ML estimates for known or invented materials

Ga(010)/La$_{2}$SiO$_{5}$($\bar{1}$01) / ML-r2SCAN+rVV10 (remark: this method failed a lab check) / work of separation W$_{sep}$: 0.84 J/m^2
amorphous La$_{2}$O$_{3}$-SiO$_{2}$-MgO (molar ratio 34.2:34.9:30.9) / an ML model of a learned potential / ρ: 4.91 g cm⁻³
Co$_{5}$InLa$_{2}$GeO$_{14}$ (space group No. 146) / ML-r2SCAN+U (remark: without LO-TO splitting) / top zone-centre optical mode: 725 1/cm
bilayer BaCl$_{2}$ (space group 164) / ML-r2SCAN+rVV10 (remark: this method failed a lab check) / ideal work of separation: 0.287 J/m^2
In$_{0.625}$Ga$_{0.375}$As/Al$_{0.1875}$Ga$_{0.8125}$As$_{0.9375}$Sb$_{0.0625}$ heterostructure on GaAs(001) / ML-HSE06 + SOC (remark: this method failed a lab check) / VBM of In$_{0.625}$Ga$_{0.375}$As relative to Al$_{0.1875}$Ga$_{0.8125}$As$_{0.9375}$Sb$_{0.0625}$: 0.22 eV
Nb$_{2}$Se$_{3}$–AlGaN$_{2}$(000$\bar{1}$) interface / ML-r2SCAN with HSE06 band edges (remark: this method failed a lab check) / Schottky barrier Φ$_{n}$: 2.59 eV
lithium zinc tin sulfide (Li$_{2}$ZnSnS$_{4}$) (space group No. 111), at 300 K / ML-r²SCAN / phonon thermal conductivity of the isotopically pure crystal: 12.0 W/(m·K)
In$_{0.125}$Al$_{0.3125}$Ga$_{0.5625}$As/Ge heterostructure on GaAs(001) / ML-HSE06 + SOC (remark: this method failed a lab check) / CBM of Ge relative to In$_{0.125}$Al$_{0.3125}$Ga$_{0.5625}$As: -0.14 eV
film of WC-type MoP(0001) on hexagonal AlN(10$\bar{1}$0) / ML-r2SCAN+rVV10 (remark: this method failed a lab check) / work of separation W$_{sep}$: 2.91 J/m^2
Gd2Th3O9 (space group I-4m2) / ML-HSE / estimated E$_{g}$: 5.21 eV
Co$_{6}$AlSi$_{4}$Ge$_{3}$ (space group No. 139) / ML-r²SCAN / estimated E$_{g}$: 0.00 eV
BeCN$_{2}$ (space group No. 122), Zn substituting for Be / ML-r2SCAN with HSE06 band edges (remark: further charges may be stable) / (0/1−) level relative to the valence band maximum: 4.99 eV
V$_{2}$Hf$_{3}$MgSi$_{2}$O$_{16}$ (space group No. 12) / ML-r²SCAN / estimated E$_{g}$: 2.83 eV
Ni$_{77}$Co$_{16}$P$_{7}$ glass / ML-r²SCAN (remark: a learned potential made the glass) / ρ: 8.72 g cm⁻³
actinium sesquisulfide (Ac$_{2}$S$_{3}$) (space group No. 62), at 300 K / ML-r²SCAN / phonon thermal conductivity of the isotopically pure crystal: 2.26 W/(m·K)
monolayer TiS3 on graphite / ML-r2SCAN+rVV10 with HSE06 band edges (remark: this method failed a lab check) / Schottky barrier Φ$_{n}$: 0.30 eV